Compound & Symmetry & Method & Result \\
\hline
HfMnPt2 & P4/mmm & ML-r2SCAN & density 16 g/cm³ \\
CuGa$_4$Os$_3$Sr$_2$ & No. 115 & ML-r2SCAN & Debye temperature 236 K \\
CIr$_2$LaO$_2$ & No. 139 & ML-r2SCAN & vibrational free energy (50 K) 57 meV/atom \\
Ba$_3$C$_4$CdO$_{12}$ & No. 155 & ML-HSE06 & birefringence 0.15 \\
Al$_7$Au$_3$Ca$_4$Mn$_2$ & No. 1 & ML-r2SCAN & mean sound speed 2.9 km/s \\
Br$_8$H$_{10}$N$_2$O$_{10}$Sn & No. 2 & ML-r²SCAN+rVV10 & predicted gap slope with log volume 0.4 eV \\
F$_4$Fe$_{15}$La$_2$O$_{17}$ & No. 58 & ML-r²SCAN+U+rVV10 & lead of parallel spins over the best other order -44 meV per magnetic atom \\
fcc Pt(111) grown on tetragonal TlAlF$_4$(001) & - & ML-r²SCAN+rVV10 & interface dipole 1.1 eV \\
Cs2LiGaAs2 & Cmce & ML-r2SCAN & elastic constant (C66) 13 GPa \\
AgFe$_3$Mg$_8$O$_{32}$P$_8$ & No. 2 & ML-PBE0 & magnetisation 0.08 T \\
Eu$_{15}$GaLi$_2$Pd$_6$ & No. 2 & ML-r2SCAN & interband ε2 (1 eV) 30 \\
MgFe(TeO4)2 & I-4m2 & ML-r²SCAN+U & isochoric specific heat at 298 K 0.49 J/(g K) \\
As$_3$CuSb$_8$Zn$_4$ & No. 164 & ML-r²SCAN+rVV10 & resistivity times mean free path 43 ×10⁻¹⁶ Ω m² \\
IrGaGe2 & Cmcm & ML-r2SCAN & states at the Fermi level 0.18 per eV per atom \\
Sr6La2SbMo3O18 & P-1 & ML-r²SCAN+U shifted to the HSE06 gap & predicted onset above band gap 0.23 eV \\
NaFeAs4O8 & Pm & ML-r²SCAN+U & largest atomic moment 4 μB \\